Estimates for ideal, clean interfaces

β-YF3-structured YF3(111) covered by Fe(110) by ML-predicted r²SCAN+rVV10 (remark: this method failed a lab check: a work of adhesion's change between two substrates) -> work of separation W_sep 0.89 J m⁻²